At the ML-r2SCAN with HSE06 band edges level, a F_S center in silver tetrathioarsenate (Ag3AsS4) (Pmn2_1, #31) (remark: further charges may be stable) shows a trap level Et − Ev (-1/0) of 0.9 eV.